- strontium aluminum oxide (SrAl4O7) (Cmc2_1, orthorhombic): ML-r2SCAN0 static relative permittivity 8.3
- hafnium platinum oxide (HfPtO4) (I-4m2, tetragonal), (100) surface plane, from the bulk band edges: ML-r²SCAN E_vac − E_VBM 6.31 eV
- (10-2) C9H20N2O4 surface (P2_1, monoclinic): ML-r2SCAN+U+rVV10 surface formation energy 0.18 J m⁻²
- tantalum silicide (Ta2Si) (I4/mcm, tetragonal): ML-r2SCAN, quasi-harmonic to first order direction-averaged linear expansion coefficient αL(300 K) computed with the r2SCAN functional 5.5 ppm/°C